# Neural-network predictions

With ML-DFT-r2SCAN, we obtain for Mg3 N1 Pt1 (R-3c, #167) a min. plasma freq. of 4.27 eV.
With ML-r2SCAN+rVV10, we obtain for As4 Ba5 Eu3 Pa1 Sb5 (Pc, #7) a formation energy E_f calculated with spin–orbit coupling (SOC) of -1.26 eV/atom.
Calculations on Sr3AlN3 (Cmce) with ML-r2SCAN shifted to the HSE06 gap yield a long-wavelength birefringence of 0.071.
Calculations on RbCu2NiHg2O6 (P-1) with ML-DFT-HSE06 yield an estimated smallest direct gap of 2.00 eV.
Calculations on neutral V(Lu) in As2 Hf3 Lu1 S2 (P3m1, #156) (Lu-rich) with ML-DFT-r2SCAN yield a change in net magnetic moment of 0.00 μB.
With ML-DFT-r2SCAN, we obtain for Ge4 In6 O17 (P2/c, #13) a birefringence Δn of 0.039.
Calculations on BaMgAg2F11 (Pc) with ML-DFT-r2SCAN yield a largest piezoelectric shear constant d of 6.1 pC/N.
Calculations on Cu8 Hf3 Pt16 Zr9 (R3m, #160) with ML-DFT-r2SCAN yield a C11 of 283 GPa.